Predictions of a model fitted to DFT (not calculations)

| Compound | Method | Remark | ⟨CN_cation⟩ |
|---|---|---|---|
| amorphous In44Hf30Ge19Si7 oxide | ML-r2SCAN+rVV10 | a learned potential made the glass | 5.50 |
| amorphous Mg49Al32Pb19 oxide | ML-r2SCAN+rVV10 | a learned potential made the glass | 4.56 |